ML-r2SCAN+rVV10 gives the PbSb2Te2S2 homobilayer (remark: this method failed a lab check) an interfacial work of separation of 0.306 J m⁻².
ML-r2SCAN+rVV10 gives the HfVSe4 homobilayer (remark: this method failed a lab check) an interfacial work of separation of 0.328 J m⁻².
ML-r2SCAN+rVV10 predicts that the Ga2TeSe2 homobilayer (remark: this method failed a lab check) has an interfacial work of separation of 0.260 J m⁻².
ML-r2SCAN+rVV10 gives the Nb2Se6I homobilayer (remark: this method failed a lab check) an interfacial work of separation of 0.294 J m⁻².
ML-r2SCAN+rVV10 gives two-layer MgCl2 (bulk space group 164) (remark: this method failed a lab check) an interfacial work of separation of 0.168 J m⁻².
ML-r2SCAN+rVV10 predicts that the TaTcTe4 homobilayer (remark: this method failed a lab check) has an interfacial work of separation of 0.346 J m⁻².
ML-r2SCAN+rVV10 gives the CuTe2Br homobilayer (remark: this method failed a lab check) an interfacial work of separation of 0.314 J m⁻².
ML-r2SCAN+rVV10 predicts that the MgIn2Se4 homobilayer (remark: this method failed a lab check) has an interfacial work of separation of 0.256 J m⁻².
ML-r2SCAN+rVV10 predicts that two-layer WS2 (bulk space group 160) (remark: this method failed a lab check) has an interfacial work of separation of 0.344 J m⁻².
ML-r2SCAN+rVV10 gives bilayer InSiS3 (remark: this method failed a lab check) an interfacial work of separation of 0.242 J m⁻².
ML-r2SCAN+rVV10 gives the La2I5 homobilayer (remark: this method failed a lab check) an interfacial work of separation of 0.222 J m⁻².
ML-r2SCAN+rVV10 predicts that bilayer CoB2O2S2 (remark: this method failed a lab check) has an interfacial work of separation of 0.311 J m⁻².
ML-r2SCAN+rVV10 predicts that the MoO3 homobilayer (remark: this method failed a lab check) has an interfacial work of separation of 0.381 J m⁻².
ML-r2SCAN+rVV10 gives the Nb2PdS6 homobilayer (remark: this method failed a lab check) an interfacial work of separation of 0.350 J m⁻².
ML-r2SCAN+rVV10 predicts that the MnAc2Te4 homobilayer (remark: this method failed a lab check) has an interfacial work of separation of 0.297 J m⁻².
ML-r2SCAN+rVV10 gives the NbFeSe5 homobilayer (remark: this method failed a lab check) an interfacial work of separation of 0.361 J m⁻².
ML-r2SCAN+rVV10 gives bilayer FeI2 (remark: this method failed a lab check) an interfacial work of separation of 0.216 J m⁻².
ML-r2SCAN+rVV10 predicts that two-layer TiCl3 (bulk space group 151) (remark: this method failed a lab check) has an interfacial work of separation of 0.187 J m⁻².
ML-r2SCAN+rVV10 gives bilayer LiTa2S4 (remark: this method failed a lab check) an interfacial work of separation of 0.395 J m⁻².
ML-r2SCAN+rVV10 predicts that the NaYI4O12 homobilayer (remark: this method failed a lab check) has an interfacial work of separation of 0.691 J m⁻².
ML-r2SCAN+rVV10 predicts that the Zn2In2Se5 homobilayer (remark: this method failed a lab check) has an interfacial work of separation of 0.379 J m⁻².
ML-r2SCAN+rVV10 predicts that the FeF3 homobilayer (remark: this method failed a lab check) has an interfacial work of separation of 0.349 J m⁻².
ML-r2SCAN+rVV10 gives the PbBi2S4 homobilayer (remark: this method failed a lab check) an interfacial work of separation of 0.280 J m⁻².
ML-r2SCAN+rVV10 predicts that the MgCl2 homobilayer (remark: this method failed a lab check) has an interfacial work of separation of 0.168 J m⁻².